Surrogate-model predictions

| Crystal | Theory | Remark | Ideal work of separation [J m-2] |
|---|---|---|---|
| R-3c Ga2O3(01-12) on Cmc21 Si2N2O(110) | surrogate r2SCAN+rVV10 | - | 3.1 |
| Fm-3m Rb$_{2}$Se(111) covered by Pm-3n V$_{3}$Sn(100) | surrogate r2SCAN+rVV10 | this method failed a lab check: work of separation | 0.8 |
| Fd-3m Ag$_{2}$MoO$_{4}$(110) covered by I4$_{1}$/amd WB(001) | surrogate r2SCAN+rVV10 | this method failed a lab check: work of separation | 1.9 |
| Fm-3m ZrN(100) on Pnma Sr3SiO(010) | surrogate r2SCAN+rVV10 | this method failed a lab check: work of separation | 1.2 |